Crystal  Space group  Case  Functional  Remark  ε(+/0) − E_v [eV]
Gd2PtNiO6  #14  Pt-on-Ni antisite  ML-r2SCAN with HSE06 band edges  further charges may be stable  1.98
GeS2  #14  Sb on the Ge site  ML-hybrid DFT (HSE06)  further charges may be stable  1.77
GdYHf2O7  #176  O-on-Hf antisite  ML-hybrid DFT (HSE06)  further charges may be stable  1.28
Ca3AlP3  P-1  Ca on Al's site  ML-hybrid DFT (HSE06)  further charges may be stable  0.17